Y5Ti2Pd2 (space group R3c) by ML-r2SCAN => predicted bandgap energy 0.00 eV
monoclinic C6H8BaGe3O2 (space group P2_1, no. 4) by ML-r²SCAN+rVV10 => predicted bandgap energy 3.51 eV
tetragonal Fr2PdI2Cl4 (space group I4/mmm, no. 139) by ML-r²SCAN+rVV10 => predicted bandgap energy 0.73 eV
rhombohedral Ba3Ca2Pd2Pb4Au2 (space group R-3m, no. 166) by ML-r2SCAN => predicted bandgap energy 0.00 eV
monoclinic CaBiNiO5 (space group P2_1/c, no. 14) by ML-r²SCAN+U => predicted bandgap energy 1.03 eV
triclinic ordered Ge0.0625Si0.9375 (space group P-1, no. 2) by ML-r2SCAN => predicted bandgap energy 0.73 eV
tetragonal Sr4Ag5Al (space group P4/mmm, no. 123) by ML-r2SCAN => predicted bandgap energy 0.00 eV
triclinic C26H26Cl2N4O2 (space group P-1, no. 2) by ML-r²SCAN+rVV10 => predicted bandgap energy 2.92 eV
monoclinic CaSc5Ga6 (space group C2/m, no. 12) by ML-r2SCAN => predicted bandgap energy 0.00 eV
tetragonal Ce10S19 (space group P4_2/n, no. 86) by ML-r²SCAN+rVV10 => predicted bandgap energy 0.00 eV
La3Zn8 (space group Immm) by ML-r2SCAN => predicted bandgap energy 0.00 eV
triclinic CsRbAgTeBr (space group P-1, no. 2) by ML-r²SCAN+rVV10 => predicted bandgap energy 1.55 eV
tetragonal InAuAl2Te4 (space group I-4, no. 82) by ML-r²SCAN+rVV10 => predicted bandgap energy 0.93 eV
orthorhombic Li2InNbF6 (space group Pmmn, no. 59) by ML-r²SCAN+U => predicted bandgap energy 1.88 eV
orthorhombic Ti2IrO6 (space group Cmcm, no. 63) by ML-r²SCAN+U => predicted bandgap energy 0.00 eV
orthorhombic RbHgCO3 (space group Ibca, no. 73) by ML-r2SCAN => predicted bandgap energy 2.63 eV
Ba2Hg2P3 (space group I213) by ML-r2SCAN => predicted bandgap energy 0.18 eV
Hf2MoO7 (space group P-1) by ML-r2SCAN => predicted bandgap energy 2.52 eV
CaLa2Rh9 (space group R-3m) by ML-r2SCAN => predicted bandgap energy 0.00 eV
monoclinic ordered Ba0.5Ca0.5IBr (space group P2/c, no. 13) by ML-r²SCAN+rVV10 => predicted bandgap energy 4.31 eV
tetragonal La2Ni4CuGa3 (space group P-4m2, no. 115) by ML-r2SCAN => predicted bandgap energy 0.00 eV
MnCrInIr3S10 (space group P4122) by ML-r2SCAN => predicted bandgap energy 0.34 eV
tetragonal Zr4Ti4CN6O (space group I4/mmm, no. 139) by ML-r2SCAN => predicted bandgap energy 0.00 eV
monoclinic TlY5Se8 (space group Cm, no. 8) by ML-r2SCAN => predicted bandgap energy 2.00 eV